crystal; space group; functional; bulk modulus B [GPa]
GdLuScH3O3; Imm2; ML-r²SCAN; 134
TaS2Sb; R3m; ML-r²SCAN; 64